Learned estimates of DFT results for real and hypothetical materials (not calculations)

compound & symmetry & system & theory & remark & result \\
\hline
Ge–As–Se glass (16 at.% Ge, 16 at.% As and 68 at.% Se) & - & - & an ML model of a learned potential & - & ρ$_{mass}$ 4.03 g/cm3 \\
LaCu2Sn2 & I4/mmm & (001) surface & ML-r2SCAN & - & workfunction 2.81 eV \\
Ru(0001)/Sn-ended SrSnO$_3$(010) (orthorhombic perovskite type) interface & - & - & ML-r2SCAN+rVV10 & this method failed a lab check & reversible work per unit area to separate the interface into two free surfaces 2.32 J m⁻² \\
lithium barium strontium arsenide Li$_4$Ba$_2$SrAs$_4$ & Immm & - & ML-r2SCAN & - & electron effective mass 0.49 mₑ \\
Fr2LiGdCl6 & Fm-3m & - & ML-HSE06 & - & predicted electronic band gap 6.09 eV \\
HfSiO$_4$ covered by Tl & - & - & ML-r2SCAN & a learned potential made the glass; this method failed a lab check & effective workfunction Φ$_{eff}$ 3.98 eV \\
(OF$_2$)(PF$_5$) & P1 & phosphorus on the fluorine site (P$_\text{F}$) & ML-r2SCAN+rVV10 with HSE06 band edges & further charges may be stable & donor level (+1/0) above E$_v$ 2.52 eV \\
K$_2$YIO$_6$ & Fm$\bar{3}$m & missing oxygen atom (V$_\text{O}$) & ML-DD-RSH-CAM & further charges may be stable & donor level (+1/0) above E$_v$ 3.23 eV \\
intermetallic Y$_3$WGa$_7$ & Cmcm & W_Y–Y_W double antisite, charge: 0 & ML-r2SCAN & - & swap energy ΔE$_{swap}$ for two nearby atoms 2.56 eV \\
intermetallic TiNbPdCu & R$\bar{3}$ & - & ML-r2SCAN & - & ω$_p$ 3.69 eV \\
CuMgBe$_2$AlO$_5$ & R3m & temperature: 300 & ML-r2SCAN & - & directionally averaged lattice thermal conductivity κ$_l$ at 300 K for a monoisotopic composition (Peierls–Boltzmann equation, r2SCAN) 42 W m⁻¹ K⁻¹ \\
KTa0.75Nb0.25O3/PbTiO3 on CaHfO3(001) & - & - & an ML model of a dielectric-dependent hybrid+SOC & this method failed a lab check & VBM of KTa$_{0.75}$Nb$_{0.25}$O$_3$ relative to PbTiO$_3$ -1.13 eV \\
Pt2HfZn & Pnma & (201) surface & ML-r2SCAN & - & surface energy 1.68 J m⁻² \\
BaV$_2$SiO$_8$ & R3m & - & ML-r2SCAN & - & electron effective mass 4.5 mₑ \\
intermetallic Ce$_{12}$Al$_{11}$Ga$_{33}$ & Imma & - & ML-r2SCAN & - & enthalpy of formation -0.53 eV/atom \\
two-layer NiP & - & - & ML-r2SCAN+rVV10 & this method failed a lab check & energy per unit area required to separate the layers 0.478 J m⁻² \\